Estimated by a model fitted to DFT

HfO4Zr in Pc, no. 7, Al atom occupying a Hf lattice site complexed with a Be atom occupying a Hf lattice site (Al_Hf–Be_Hf), ordered alloy structure by estimated hybrid DFT (HSE06) => association energy for Al_Hf¹⁻ + Be_Hf⁰ -> (Al_Hf-Be_Hf)¹⁻ (> 0 is attractive) 1.21 eV